Estimates for ideal, clean interfaces

compound  method  remark  W$_{sep}$ [J m-2]
tetragonal LaOF(101) covered by hexagonal Zr$_{5}$Al$_{3}$C(0001)  estimated r2SCAN+rVV10  this method failed a lab check: work of separation  1.4
WSi$_{2}$(001)/CoAl(110) interface  estimated r2SCAN+rVV10  this method has passed no lab check, and failed one on pairs that react  3.8